- ZnV₂O₆ [No. 12]: ML-r²SCAN lattice vibrational free energy at 100 K 72.6 meV/atom
- Ge5Se7 [Pnma]: ML-r2SCAN+rVV10 lattice vibrational free energy at 100 K 19.5 meV/atom
- AlFeGaO4 [Imma]: ML-r2SCAN+U lattice vibrational free energy at 100 K 74.5 meV/atom
- Ba₂RhIr [No. 160]: ML-r²SCAN lattice vibrational free energy at 100 K 6.5 meV/atom
- Mg₂Zn₆Bi₂Te₁₁ [No. 164]: ML-r2SCAN+rVV10 lattice vibrational free energy at 100 K 12.2 meV/atom
- Y₄SeS₂ [No. 166]: ML-r²SCAN lattice vibrational free energy at 100 K 27.6 meV/atom
- LaIn₃ [No. 221]: ML-r²SCAN lattice vibrational free energy at 100 K 7.1 meV/atom
- HoYRu₂B₄ [No. 4]: ML-r²SCAN lattice vibrational free energy at 100 K 63.3 meV/atom
- AgCu₄(AsO₄)₃ [No. 15]: ML-r²SCAN lattice vibrational free energy at 100 K 65.4 meV/atom
- RaMoO₄ [No. 14]: ML-r²SCAN lattice vibrational free energy at 100 K 57.5 meV/atom
- Hf2Zn2Fe8CoNi2 [I41md]: ML-r²SCAN lattice vibrational free energy at 100 K 31.2 meV/atom
- Mg₂Sn₂AsP₃ [No. 5]: ML-r²SCAN lattice vibrational free energy at 100 K 36.5 meV/atom
- RbLaZnTe3 [Cmcm]: ML-r2SCAN+rVV10 lattice vibrational free energy at 100 K 7.0 meV/atom
- Ba3BiS3Br3 [Pnma]: ML-r2SCAN+rVV10 lattice vibrational free energy at 100 K 14.0 meV/atom
- In₁₀Cu₂Ni₃O₂₀ [No. 227]: ML-r²SCAN lattice vibrational free energy at 100 K 58.0 meV/atom
- Ba₁₀Pb₄O₃ [No. 139]: ML-r2SCAN+rVV10 lattice vibrational free energy at 100 K 6.5 meV/atom
- Ba₂MgZnO₂Se₂ [No. 146]: ML-r²SCAN lattice vibrational free energy at 100 K 30.9 meV/atom
- Cs8Ga27As19 [R3]: ML-r2SCAN+rVV10 lattice vibrational free energy at 100 K 20.4 meV/atom
- ZnCoO3 [P63cm]: ML-r2SCAN+U lattice vibrational free energy at 100 K 73.0 meV/atom
- BaSr₂NpZnTeO₁₀ [No. 143]: ML-r2SCAN+U lattice vibrational free energy at 100 K 53.9 meV/atom
- PrTi₃B [No. 99]: ML-r²SCAN lattice vibrational free energy at 100 K 40.0 meV/atom
- Li₂O₂ [No. 189]: ML-r²SCAN lattice vibrational free energy at 100 K 74.1 meV/atom
- La₂IrTa₃O₁₂ [No. 4]: ML-r²SCAN lattice vibrational free energy at 100 K 62.9 meV/atom
- BaIn2P4 [Fddd]: ML-r²SCAN lattice vibrational free energy at 100 K 30.8 meV/atom
- K₆TaCu₄Si₃Au₂ [No. 160]: ML-r2SCAN+rVV10 lattice vibrational free energy at 100 K 18.1 meV/atom
- Li₂Mn₃Te₆ [No. 12]: ML-r²SCAN lattice vibrational free energy at 100 K 15.8 meV/atom
- YNb₁₅Al₄B₄Rh [No. 122]: ML-r²SCAN lattice vibrational free energy at 100 K 42.6 meV/atom
- K₄ScPO₆ [No. 82]: ML-r²SCAN lattice vibrational free energy at 100 K 59.5 meV/atom
- Al₆Sn₃H₄Se₁₂F₂ [No. 156]: ML-r²SCAN lattice vibrational free energy at 100 K 58.0 meV/atom
- Na₂ZrGe₂O₇ [No. 1]: ML-r²SCAN lattice vibrational free energy at 100 K 64.5 meV/atom
- Cs₅Mn₃AsS₈ [No. 2]: ML-r2SCAN+rVV10 lattice vibrational free energy at 100 K 21.3 meV/atom
- TlPO4 [I41/amd]: ML-r²SCAN lattice vibrational free energy at 100 K 81.7 meV/atom